These calculated values have been blurred a little, so none is exact.

The energy of segregation from the bulk for Sb in a void on the film side of the a-Ti₀.₆₂(Si,Ge)0.38/Si₀.₅Ge₀.₅ interface (sample 1, site 3, coordinated by 3 Ti, 3 Ge and 3 Si), according to approximate r2SCAN (VASP, relaxed), is about -0.67 eV.
System: As_Ge or As_Si at the Si₀.₇₅Ge₀.₂₅/Si(001) interface (2D concentration of 0.84×10¹⁴ atoms per cm²) (remark: the alloy is an ordered stand-in); functional: approximate r2SCAN; interfacial segregation energy relative to bulk Si₀.₇₅Ge₀.₂₅: 0.06 eV.
System: a Hᵢ-F_O pair in beta-Ga₂O₃; functional: approximate r2SCAN; E(0/+2) - E_VBM: about 3.2 eV.
Using approximate HSE06 with spin–orbit coupling, we find that the conduction band offset ΔEc (positive if lower in InAs) for the junction between InAs and In₀.₃₁₂₅Ga₀.₆₈₇₅As₀.₁₈₇₅Sb₀.₈₁₂₅, (001) orientation, at the in-plane lattice constant of InAs is about 0.5 eV.
For the SnTe (110)/AlAs (110) heterojunction, the conduction band offset ΔEc (positive if lower in AlAs) at the approximate r2SCAN+rVV10 with HSE06 band edges level of theory is about -0.8 eV.
In the case of a N_C-Al_C pair in cubic diamond (C), the lowest calculated energy vs. the NN pair (charge 0, separation 2.95 Å) from approximate r2SCAN is 2.40 eV.
For the conduction band offset ΔEc (positive if lower in Hg₀.₁₈₇₅Cd₀.₈₁₂₅S) for the junction between HgₓCd₁₋ₓS (x = 0.1875) and Cd₀.₄₃₇₅Mg₀.₅₆₂₅S₀.₃₇₅Se₀.₆₂₅, (001) orientation, at the in-plane lattice constant of InP, the approximate HSE06 with spin–orbit coupling value is about 0.8 eV.
The E(0/+1) - E_VBM for a Ga_Si-C_Si pair in alpha-quartz SiO₂ (remark: the host may rearrange around C_Si–Ga_Si(+1)), according to approximate PBE0, is 0.4 eV.
For a system consisting of a Cᵢ-Mg_C pair in diamond (C) (remark: Mg_C–C_i(+1) has rearranged away from the named sites), the approximate HSE06 binding energy of the complex for Fermi energy at mid-gap (isolated defects minus complex) is about 4.74 eV.
For Zn in Al at 850 K, the approximate r2SCAN grain boundary segregation energy for the lowest-energy site is 0.27 eV.
